Estimated by a model fitted to DFT

Cd (0001)/Sr-ended SrZrO3 (101) stack
functional: ML-estimated r²SCAN+rVV10
remark: this method failed a lab check: a work of adhesion's change between two substrates
ideal work of separation: 0.67 J/m^2